At the ML-r2SCAN+rVV10 with HSE06 band edges level, a PtGe2(101) (Pnnm)/AgGaSe2(110) (I-42d) Schottky contact (remark: this method failed a lab check) shows a Schottky barrier Φ_p of 0.91 eV.

At the ML-r2SCAN+rVV10 with HSE06 band edges level, a W5Si3(101) (I4/mcm)/Nb2O5(100) (C2/c) Schottky contact (remark: this method failed a lab check) shows a Schottky barrier Φ_p of 3.69 eV.

At the ML-r2SCAN+rVV10 with HSE06 band edges level, a Ti2AlC(0001) (P6_3/mmc)/Cu2SnS3(010) (Cc) Schottky contact (remark: this method failed a lab check) shows a Schottky barrier Φ_p of 0.76 eV.

According to ML-r2SCAN+rVV10 with HSE06 band edges, a NiSi2(111) (Fm-3m)/AgScSe2(10-10) (P-3m1) Schottky contact (remark: this method failed a lab check) has a Schottky barrier Φ_p of 0.62 eV.